Surrogate-model predictions

Task: estimate the ML-HSE06 result for a Lu substitutional on Hf next to a C substitutional on O in o-HfO2 in Pca21 (remark: shallow levels aren't counted).
Answer: (+1/0) thermodynamic transition level above the valence band edge 3.17 eV